Estimates, from a fitted model

For each compound: ML-estimated total thermal conductivity [W/m·K]; ML-estimated Debye temperature [K]; ML-estimated bulk modulus K [GPa]; ML-estimated highest zone-centre phonon frequency [cm⁻¹]; ML-estimated formation enthalpy [eV atom⁻¹]
TlIn2Sb3Te8 is 0.439 153 30 170 -0.24
LiY0.8Lu0.2F4 is 4.51 409 80 490 -4.06
KV3Se4 is 2.24 224 43 290 -1.03
I4/mcm Br5Co2Rb is 0.88 134 14 250 -1.05
Tl2NaC3Se3O9F9 is 0.70 180 15 1300 -1.44
HfC0.9329N0.0491 is 33.7 566 250 550 -1.12
NaCCl5 is 0.99 184 9 1000 -0.84
InCl3 is 1.69 166 13 310 -1.40
TiS1.9Se0.1 is 3.87 326 47 380 -1.43
AuSbH4NO4Cl is 1.07 209 24 2900 -0.75
Ru2As is 5.9 330 220 300 -0.17
K1.94Na0.06Mo3As4O20 is 2.36 357 46 1100 -1.77
Cu0.748K0.132Ag0.1InTe2 is 1.35 176 33 190 -0.38
MgSnO3 is 11.5 565 160 670 -2.44
Y0.1Al0.9N is 6.5 795 180 840 -1.63
MnAsSe3 is 3.41 195 33 290 -0.42
ZrCu2Si2 is 23.8 454 140 470 -0.52
cubic AgS2 (Fm-3m) is 12.5 237 61 470 -0.09
Nb0.3Ta0.7Mg1.17Te3 is 0.82 183 38 290 -0.68
SrFPbBiSe3 is 0.67 184 43 220 -1.38
CoGeSb is 9.1 369 110 280 -0.16
Pt0.12Cu0.88O is 4.19 332 130 600 -0.76
cubic LiDyTe2 (Fm-3m) is 1.45 201 34 210 -1.46
Li3BeTl3Se7 is 0.74 178 34 550 -0.67
Yb2Si2Se7 is 1.35 198 43 460 -1.20
CaY2O4 is 2.91 493 120 630 -3.74
La2ZrSO6 is 2.32 390 120 870 -3.26
Ti0.94Hf0.06Se2 is 3.39 229 39 300 -1.23
RbMgCuAgF6 is 1.46 334 61 580 -2.58
Mg0.03Ho1.97O3 is 7.3 391 150 620 -3.91
LuOSbSe2 is 1.49 200 63 450 -1.68
AgHoSe2 is 0.91 201 56 190 -1.36